Rough figures, taken from calculations and perturbed at random

According to approximate DFT-HSE06, La on Hf's site next to N on O's site in HfO2 [Pca21] (remark: La_Hf–N_O(+4) has rearranged away from the named sites; La_Hf–N_O(+4) may not be converged; the host may rearrange around N_O(+5); N_O(+5) may not be converged) has a pairing energy (isolated defects minus complex) for (La(Hf)-N(O))⁺⁴ formed from La(Hf)⁻¹ + N(O)⁺⁵ of 1.34 eV.
According to approximate DFT-HSE06, the (F(i)–P(Si)) defect complex in α-quartz silica [P3_221] (remark: P_Si–F_i(0) is lower with its parts further apart) has a donor level (0/+1) above E_v of 0.68 eV.
At the approximate DFT-HSE06 level, the (N(O)–Mg(Cu)) defect complex in cuprite (cuprous oxide) (remark: Mg_Cu–N_O(0) has rearranged away from the named sites) shows a pairing energy (isolated defects minus complex) for neutral pair from neutral constituents of 2.4 eV.
At the approximate DFT-HSE06 level, the (Vac(In)–Sn(In)) defect complex in IGZO [P2/m] (atomically ordered alloy) (remark: the host may rearrange around Sn_In–v_In(+1); the host may rearrange around v_In(0)) shows a pairing energy (isolated defects minus complex) for (Sn(In)-Vac(In))⁺¹ formed from Sn(In)⁺¹ + Vac(In)⁰ of 0.05 eV.
According to approximate DFT-HSE06, Fe on Ga's site next to interstitial Be in wurtzite GaN [P63mc] has a pairing energy (isolated defects minus complex) for (Fe(Ga)-Be(i))⁰ formed from Fe(Ga)⁻¹ + Be(i)⁺² + e⁻ of 1.89 eV.
At the approximate DFT-HSE06 level, Si on Al's site next to interstitial O in alpha-Al2O3 [R-3c] shows a pairing energy (isolated defects minus complex) for (Si(Al)-O(i))⁻¹ formed from Si(Al)⁺¹ + O(i)⁻² of 1.16 eV.
According to approximate DFT-HSE06, Mg on C's site next to a vacancy of C in C [Fd-3m] has a pairing energy (isolated defects minus complex) for (Mg(C)-Vac(C))⁰ formed from Mg(C)⁰ + Vac(C)⁰ of 9.12 eV.
According to approximate DFT-HSE06, the (O(S)–C(S)) defect complex in 2H-tungsten disulfide [P6_3/mmc] has a pairing energy (isolated defects minus complex) for (C(S)-O(S))⁻² formed from C(S)⁻² + O(S)⁰ of 0.06 eV.
At the approximate DFT-r2SCAN level, Vac(Co)-mediated Ta(Co) diffusion in cobalt [P6_3/mmc] (hcp) shows a 3D migration barrier of 1.07 eV.
At the approximate DFT-HSE06 level, interstitial Ca diffusion in tungsten diselenide [P6_3/mmc] (bulk 2H, +2 charge state) (remark: r2SCAN's barrier changed by -0.26 eV from the smaller supercell to the larger, so it may not be converged in the cell's size) shows a migration energy for two-dimensional diffusion in the (0 0 1) plane of 1.61 eV.
At the approximate DFT-r2SCAN level, interstitial He diffusion in cobalt disilicide [Fm-3m] (fluorite-type) shows a 3D migration barrier of 3.68 eV.
At the approximate DFT-HSE06 level, N on B's site next to N on B's site in h-BN [P63/mmc] (remark: the host may rearrange around N_B–N_B(-1)) shows an acceptor level (-1/0) above E_v of 4.77 eV.
At the approximate DFT-HSE06 level, the (Vac(Si)–C(Si)) defect complex in beta-silicon nitride [P6_3/m] (remark: C_Si–v_Si(+1) can rearrange into a lower defect; the host may rearrange around C_Si–v_Si(+1); C_Si–v_Si can rearrange into a lower defect) shows a donor level (0/+1) above E_v of 0.62 eV.
At the approximate DFT-HSE06 level, the (Vac(La)–Sr(La)) defect complex in rhombohedral lanthanum aluminate (remark: Sr_La–v_La(0) has rearranged away from the named sites; the host may rearrange around Sr_La–v_La(0); Sr_La–v_La(-2) has rearranged away from the named sites; the host may rearrange around Sr_La–v_La(-2)) shows a transition level (-2/0) above E_v of 1.32 eV.
At the approximate DFT-HSE06 level, the (Y(Zr)–Sc(Hf)) defect complex in ordered Hf0.5Zr0.5O2 [Pc] (atomically ordered alloy) shows a pairing energy (isolated defects minus complex) for neutral pair from neutral constituents of 0.51 eV.
According to approximate DFT-HSE06, the (N(i)–Si(Al)) defect complex in aluminum nitride has a pairing energy (isolated defects minus complex) for (Si(Al)-N(i))⁺¹ formed from Si(Al)⁺¹ + N(i)⁰ of -0.12 eV.
According to approximate DFT-HSE06, the (Al(Si)–Al(Si)) defect complex in silicon has a pairing energy (isolated defects minus complex) for (Al(Si)-Al(Si))⁰ formed from Al(Si)⁻¹ + Al(Si)⁻¹ + 2 h⁺ of 0.71 eV.
At the approximate DFT-HSE06 level, a pair made of a vanadium-for-Si substitution and a F-for-C substitution in 4H-silicon carbide shows an acceptor level (-1/0) above E_v of 2.45 eV.
At the approximate DFT-HSE06 level, Ga on In's site next to Si on In's site in bixbyite In2O3 [Ia-3] shows a pairing energy (isolated defects minus complex) for Fermi level at the host's own trapped hole's level of 0.71 eV.
According to approximate DFT-r2SCAN, interstitial Ga diffusion in zirconium silicate [I4_1/amd] (zircon-type, +1 charge state) has a migration energy barrier along the [0 0 1] direction of 0.29 eV.
At the approximate DFT-r2SCAN level, Vac(S)-mediated N(S) diffusion in zinc sulfide [F-43m] (zinc-blende, -1 charge state) (remark: The lowest form's or the saddle's largest moves, in the smaller cell and then in HSE06, add up to over 0.8 Å, so HSE06's value is less sure) shows a 3D migration barrier of 3.36 eV.
According to approximate DFT-HSE06, S on P's site next to S on P's site in zinc-blende InP [F-43m] has a pairing energy (isolated defects minus complex) for neutral pair from neutral constituents of -0.15 eV.
According to approximate DFT-HSE06, C migration by the interstitial mechanism in InGaAs2 [P-4m2] (ordered zinc-blende, charge +2) has a migration energy for two-dimensional diffusion in the (0 0 1) plane of 1.18 eV.
According to approximate DFT-HSE06, Hf on La's site next to N on O's site in hexagonal La2O3 [P-3m1] (remark: the host may rearrange around N_O(+2)) has a pairing energy (isolated defects minus complex) for (Hf(La)-N(O))⁺³ formed from Hf(La)⁺¹ + N(O)⁺² of 0.36 eV.